At the ML-r2SCAN+rVV10 with HSE06 band edges level, the Rh (111)/TeO₂ (100) (paratellurite structure) interface shows a Schottky barrier Φn of 2.10 eV. According to ML-r2SCAN+rVV10, the Ir (001)/B-terminated NbB₂ (0001) (aluminium diboride structure) interface (remark: this method failed a lab check) has a W_sep of 5.23 J m⁻².